{"formula": "Cu1 O6 Ta2", "sg": "No. 71", "xc": "ML-HSE06", "estimated bandgap [eV]": 3.31}
{"formula": "Sb1 Te3", "sg": "No. 11", "xc": "ML-HSE06+D3", "estimated bandgap [eV]": 0.00}
{"formula": "Mg2 O12 Sc2 Ti1 Y2 Zr1", "sg": "No. 7", "xc": "ML-HSE06", "estimated bandgap [eV]": 5.16}
{"formula": "Ca3Mg15Ti4Pd3", "sg": "Fmmm", "xc": "ML-HSE06", "estimated bandgap [eV]": 0.00}